Machine-learning estimates, not calculations

[ML-predicted HSE06] monoclinic HfO2, Ni_Hf-Si_Hf pair (remark: shallow levels aren't counted): transition level below conduction band (0/-1) = 4.06 eV